# ML estimates for known or invented materials (not calculations)

1. SrAg2MnV2O8 in C2/c: ML-HSE06, on the structure from r2SCAN+U high-frequency dielectric constant 4.19
2. FeSbO4 (ferric antimonate) in Pbcn: ML-r2SCAN high-frequency dielectric constant 5.35
3. Na3Sb2Te4 in P21/c: ML-r2SCAN high-frequency dielectric constant ε∞ (r2SCAN) 9.7
4. Al15CrCd6Sb15As7 in P21/c: ML-r2SCAN high-frequency dielectric constant 11.6
5. ZnTiO3 in R3c: ML-r2SCAN high-frequency dielectric constant 5.57
6. Zn2CuNiAg2P3S9 in Pca21: ML-r2SCANh high-frequency dielectric constant 6.44
7. Hf2ZrS6 in P-31m: ML-r2SCAN+U and HSE06 high-frequency dielectric constant 7.21
8. Rb6U3Ge4W3O26 in Cc: ML-r2SCAN+U and HSE06 high-frequency dielectric constant 3.63
9. CsBaNpO4 in I4mm: ML-r2SCAN high-frequency dielectric constant ε∞ (r2SCAN) 4.14
10. CuCr2O6 in P-1: ML-HSE06 high-frequency dielectric constant 4.90
11. Hg2GeSiP4 in I-4: ML-HSE06 high-frequency dielectric constant 11.8
12. Ag2InFeSe4 in I-4: ML-r2SCAN high-frequency dielectric constant ε∞ (r2SCAN) 9.6
13. DyYTi2Se6 in Pmc21: ML-HSE06 high-frequency dielectric constant 9.5
14. GdY2N3 in P-3m1: ML-HSE06 high-frequency dielectric constant 8.7
15. BaGe7P10 in P1: ML-r2SCAN high-frequency dielectric constant 11.4
16. RaFeSi4Se10 in P21212: ML-HSE06 high-frequency dielectric constant 5.31
17. SrScBO4 in P-1: ML-r2SCAN high-frequency dielectric constant ε∞ (r2SCAN) 3.32
18. Ba2YN2F in Pnma: ML-r2SCAN high-frequency dielectric constant 5.33
19. Cs3NdThCl10 in R3: ML-r2SCAN high-frequency dielectric constant ε∞ (r2SCAN) 2.73
20. K2ZnCl4 in Pna21: ML-HSE06 high-frequency dielectric constant 2.50
21. Zn16Si15CAs16P16 in C2: ML-r2SCAN high-frequency dielectric constant ε∞ (r2SCAN) 10.5
22. Ca7Hf(BO3)6 in R-3: ML-r2SCAN high-frequency dielectric constant ε∞ (r2SCAN) 2.97
23. CsRuTeO6 in Amm2: ML-HSE06 high-frequency dielectric constant 4.69
24. GaTiTaO6 in P-421m: ML-r2SCANh high-frequency dielectric constant 5.06